Machine-learning estimates, not calculations

According to ML-predicted HSE06, P on Hf's site next to S on O's site in monoclinic HfO2 (space group P21/c) (remark: shallow levels aren't counted) has a E(+1/-1) − E_VBM of 4.22 eV.